Properties predicted by machine learning for possibly hypothetical materials

Task: estimate the ML-r²SCAN shifted to the HSE06 gap result for Cu2ZnSiSe3S (Cm).
Answer: optical absorption edge at 1 μm⁻¹ (direct transitions only) 1.9 eV

Q: What does ML-r²SCAN+rVV10 shifted to the HSE06 gap give for Li6H5BrN2O2 (P21/c)?
A: The optical absorption edge at 1 μm⁻¹ (direct transitions only) is 5.1 eV.

Q: What does ML-r²SCAN shifted to the HSE06 gap give for Y2Ti2O5Se2 (I4/mmm)?
A: The optical absorption edge at 1 μm⁻¹ (direct transitions only) is 2.1 eV.

Q: What does ML-r²SCAN+U shifted to the HSE06 gap give for Mg6AlVAu2O12 (I-4)?
A: The optical absorption edge at 1 μm⁻¹ (direct transitions only) is 2.3 eV.

Task: estimate the ML-r²SCAN shifted to the HSE06 gap result for kesterite Cu2BeSnS4.
Answer: optical absorption edge at 1 μm⁻¹ (direct transitions only) 1.7 eV

Q: What does ML-r²SCAN shifted to the HSE06 gap give for KB5C (P31)?
A: The optical absorption edge at 1 μm⁻¹ (direct transitions only) is 2.2 eV.

Q: What does ML-r²SCAN+rVV10 shifted to the HSE06 gap give for Na2SrCaCl6 (Cmce)?
A: The optical absorption edge at 1 μm⁻¹ (direct transitions only) is 6.9 eV.

Task: estimate the ML-r²SCAN shifted to the HSE06 gap result for Y2MgO4 (C2/m).
Answer: optical absorption edge at 1 μm⁻¹ (direct transitions only) 5.7 eV

Task: estimate the ML-r²SCAN shifted to the HSE06 gap result for RbLi3B4O8 (R-3).
Answer: optical absorption edge at 1 μm⁻¹ (direct transitions only) 7.6 eV

Q: What does ML-r²SCAN+rVV10 shifted to the HSE06 gap give for Sc5In2Cu5Te15Pb3 (Cmcm)?
A: The optical absorption edge at 1 μm⁻¹ (direct transitions only) is 1.2 eV.

Task: estimate the ML-r²SCAN shifted to the HSE06 gap result for AlRuF6 (R-3).
Answer: optical absorption edge at 1 μm⁻¹ (direct transitions only) 2.9 eV

Task: estimate the ML-r²SCAN+rVV10 shifted to the HSE06 gap result for CaY2Sc2CdTe8 (Pm).
Answer: optical absorption edge at 1 μm⁻¹ (direct transitions only) 1.8 eV

Q: What does ML-r²SCAN+rVV10 shifted to the HSE06 gap give for HfAt3W3Se20Cl30 (P2)?
A: The optical absorption edge at 1 μm⁻¹ (direct transitions only) is 1.3 eV.

Q: What does ML-r²SCAN shifted to the HSE06 gap give for Ca15Sc4Fe2F48 (Pc)?
A: The optical absorption edge at 1 μm⁻¹ (direct transitions only) is 5.9 eV.

Q: What does ML-r²SCAN+U shifted to the HSE06 gap give for BTiWO6 (C2)?
A: The optical absorption edge at 1 μm⁻¹ (direct transitions only) is 1.6 eV.

Q: What does ML-r²SCAN+rVV10 shifted to the HSE06 gap give for ZnBeSe2 (Pmn21)?
A: The optical absorption edge at 1 μm⁻¹ (direct transitions only) is 3.7 eV.

Task: estimate the ML-r²SCAN shifted to the HSE06 gap result for KWF5 (C2/c).
Answer: optical absorption edge at 1 μm⁻¹ (direct transitions only) 4.8 eV

Task: estimate the ML-r²SCAN+rVV10 shifted to the HSE06 gap result for C7H6Cl2O3S (P1).
Answer: optical absorption edge at 1 μm⁻¹ (direct transitions only) 4.6 eV

Task: estimate the ML-r²SCAN shifted to the HSE06 gap with spin–orbit coupling result for Cs14Na3Tl7As7I2Br43 (P3).
Answer: optical absorption edge at 1 μm⁻¹ (direct transitions only) 2.1 eV

Q: What does ML-r²SCAN shifted to the HSE06 gap give for BaTa(GaF4)F6 (P2/c)?
A: The optical absorption edge at 1 μm⁻¹ (direct transitions only) is 8.3 eV.

Q: What does ML-r²SCAN shifted to the HSE06 gap with spin–orbit coupling give for Zn6GaCuAs2S13 (P31m)?
A: The optical absorption edge at 1 μm⁻¹ (direct transitions only) is 1.7 eV.

Q: What does ML-r²SCAN shifted to the HSE06 gap give for Rb2Zn4V4O15 (C2/c)?
A: The optical absorption edge at 1 μm⁻¹ (direct transitions only) is 4.7 eV.

Task: estimate the ML-r²SCAN shifted to the HSE06 gap result for Na2SrAl4Si4O16 (Iba2).
Answer: optical absorption edge at 1 μm⁻¹ (direct transitions only) 7.4 eV

Q: What does ML-r²SCAN+rVV10 shifted to the HSE06 gap give for N12H16B2Mg (P21/c)?
A: The optical absorption edge at 1 μm⁻¹ (direct transitions only) is 6.1 eV.